Neural-network predictions:

| crystal | space group | functional | predicted VBM–CBM gap [eV] |
|---|---|---|---|
| orthorhombic CsBiCr2O8 | Pnna, orthorhombic | ML-r2SCAN meta-GGA | 2.61 |
| monoclinic NH4C(NH3)O(PO4) | C2, monoclinic | ML-r²SCAN+U+rVV10 | 5.50 |
| MnAl4In5Sn | C2 | ML-r2SCAN meta-GGA | 0.00 |
| orthorhombic KVSeO6 | Ima2, orthorhombic | ML-r²SCAN+U | 2.10 |
| orthorhombic SrY8Zn9 | Cmcm, orthorhombic | ML-DFT-LDA | 0.00 |
| monoclinic Na(XeF2)3(AsF6) | P21, monoclinic | ML-r²SCAN+rVV10 | 3.54 |
| Ga3AsTe2Se | Cm | ML-rev-vdW-DF2 | 0.29 |
| monoclinic Tl3LaY2Te6 | C2/m, monoclinic | ML-r²SCAN+rVV10 | 0.91 |
| trigonal KHg2AlTe4 | P3121, trigonal | ML-r2SCAN meta-GGA | 1.40 |
| tetragonal Mg8W | I4/mmm, tetragonal | ML-r2SCAN meta-GGA | 0.00 |
| Ca2Lu2Ag2Te3S3 | R-3 | ML-r²SCAN+rVV10 | 1.64 |
| tetragonal Cs2SbMgF6 | P4/mmm, tetragonal | ML-r2SCAN meta-GGA | 0.00 |